Machine-learning estimates, not calculations

With ML-estimated HSE06, we obtain for a Si_Be substitution paired with Zr at a Be site in wurtzite BeO (remark: shallow levels aren't counted) a transition level below conduction band (+1/0) of 3.44 eV.
Calculations on the Si_In-Te_O pair in bixbyite In2O3 with ML-HSE06 yield a binding energy (positive if they attract) (Si_In(+1) + Te_O(0) → Si_In–Te_O(+1)) of 0.92 eV.